Surrogate-model predictions

We ran estimated r²SCAN+rVV10 on cubic CdS(110) covered by tetragonal FePt(001) (remark: this method failed a lab check: work of separation) and found that its work of separation is 1.74 J/m². When trigonal SrMg2As2(0001) covered by tetragonal NbPd3(001) is calculated with estimated r²SCAN+rVV10 (remark: this method failed a lab check: work of separation), the work of separation is 1.97 J/m².